At the ML-r2SCAN, with HSE06's ε∞ level, trigonal Sc4Mn2PoO11 (P3) shows an εs of 24.
According to ML-r2SCAN and HSE06, tetragonal Sr3Cu3Sc4O12 (I4/mcm) has an εs of 21.